Calculated results with some random noise added

| Formula | Space group | Case | Method | Remark | Result |
|---|---|---|---|---|---|
| c-In2O3 | - | single Hf atom replacing In with Si at a site normally held by In as its nearest neighbour | approximate HSE06 | - | association energy for Hf_In(+1) + Si_In(+1) → Hf_In–Si_In(+2) -0.13 eV |
| HfZrO4 | Pc | Al on Hf's site next to interstitial H, an ordered alloy | approximate HSE06 | - | binding energy (Fermi level at mid-gap) 0.61 eV |
| C-type Sc2O3 | - | Si-on-Sc substitution and the Sc vacancy side by side | approximate HSE06 | - | binding energy associated with Si_Sc(+1) + v_Sc(-3) → Si_Sc–v_Sc(-2) 0.88 eV |
| wurtzite GaN | - | Fe on Ga's site next to P on N's site | approximate HSE06 | - | binding energy (positive if they attract) (Fe_Ga(-1) + P_N(0) → Fe_Ga–P_N(-1)) 0.16 eV |
| zinc-blende CdTe | - | chlorine substituting for tellurium next to phosphorus replacing a tellurium atom | approximate HSE06 | the host may rearrange around Cl_Te–P_Te(+2); the host may rearrange around P_Te(+1) | binding energy (Fermi level at the valence band's top) 0.14 eV |
| alpha-quartz GeO2 | P3121 | nearest-neighbour pair of the Hf-on-Ge substitution and the Ge monovacancy | approximate HSE06 | the host may rearrange around Hf_Ge–v_Ge(+1); v_Ge can rearrange into a lower defect | reaction energy gain for Hf_Ge(+1) + v_Ge(0) → Hf_Ge–v_Ge(+1) 2.3 eV |
| CuAu-type InGaAs2 | - | Si at a site normally held by In paired with a single Si atom replacing In at nearest-neighbour distance, an ordered alloy | approximate HSE06 | - | binding energy when E_F lies at mid-gap -0.51 eV |
| crystalline InGaZnO4, with Ga and Zn ordered in rows | - | complex of W on the In site and Zn at a Ga site | approximate HSE06 | - | association energy for W_In(+2) + Zn_Ga(-1) → W_In–Zn_Ga(+1) 1.02 eV |
| B1 MgO | - | Al on Mg's site next to Sc on Mg's site | approximate HSE06 | - | E_B (neutral) 0.02 eV |
| SiGe, ordered as zinc blende (the real alloy is random) | - | B_Si-Sn_Ge pair | approximate HSE06 | B_Si–Sn_Ge(-1) can rearrange into a lower defect; B_Si(-1) can rearrange into a lower defect; Sn_Ge(0) can rearrange into a lower defect | binding energy for E_F pinned at the valence band's top -0.11 eV |
| zinc-blende ZnSe | F-43m | complex of the Cl_Se substitutional defect and one Al atom in place of a host Zn atom at nearest-neighbour separation | approximate HSE06 | - | binding energy for Al_Zn(+1) + Cl_Se(+1) → Al_Zn–Cl_Se(+2) -0.92 eV |
| 4H-SiC | - | 1NN complex of one Ga atom in place of a host Si atom with Sc on the Si sublattice | approximate HSE06 | - | complex binding energy for total charge -2 -0.55 eV |